Machine-learning estimates, not calculations

| crystal | functional | remark | work of separation [J/m²] |
|---|---|---|---|
| monoclinic Ga2Se3 (010)/cubic Na2O (110) junction | ML-estimated r2SCAN+rVV10 | - | 1.5 |
| cubic TiIr3 (110)/cubic Rh2P (110) junction | ML-estimated r2SCAN+rVV10 | - | 4.6 |
| tetragonal Zr2Ni (110)/rhombohedral YOF (0001) junction | ML-estimated r2SCAN+rVV10 | this method failed a lab check: work of separation | 1 |
| hexagonal TaSi2 (0001)/rhombohedral NaInSe2 (01-12) junction | ML-estimated r2SCAN+rVV10 | this method failed a lab check: work of separation | 1 |
| cubic Pd (111)/cubic Sc2O3 (100) junction | ML-estimated r2SCAN+rVV10 | this method failed a lab check: work of separation | 1.4 |
| cubic V3Si (100)/tetragonal TaTe4 (100) junction | ML-estimated r2SCAN+rVV10 | - | 2.4 |
| cubic VRh3 (100)/cubic LiF (100) junction | ML-estimated r2SCAN+rVV10 | this method failed a lab check: work of separation | 0.5 |
| rhombohedral TlSbTe2 (10-14)/tetragonal SnF4 (001) junction | ML-estimated r2SCAN+rVV10 | - | 0.3 |
| Pn-3m Cu2O(110) on Fd-3m Gd2Sn2O7(110) | ML-estimated r2SCAN+rVV10 | - | 1.3 |
| Re (0001)/Ti-terminated Ti2SnC (0001) | ML-estimated r2SCAN+rVV10 | this method has passed no lab check, and failed one on pairs that react | 5.2 |
| Pm-3m SrTiO3(100) on F-43m YNiSb(100) | ML-estimated r2SCAN+rVV10 | - | 1.7 |
| hexagonal MnSb (10-10)/orthorhombic AgCuS (010) junction | ML-estimated r2SCAN+rVV10 | this method failed a lab check: work of separation | 1 |
| trigonal BiPO4 (10-10)/orthorhombic KAs (001) junction | ML-estimated r2SCAN+rVV10 | - | 1.2 |
| cubic LaH2 (110)/hexagonal Pt2Ge (10-10) junction | ML-estimated r2SCAN+rVV10 | - | 2.5 |
| orthorhombic KO (110)/hexagonal BN (0001) junction | ML-estimated r2SCAN+rVV10 | - | 0.3 |
| cubic NdCd (110)/tetragonal LaCuOS (001) junction | ML-estimated r2SCAN+rVV10 | this method failed a lab check: work of separation | 2.2 |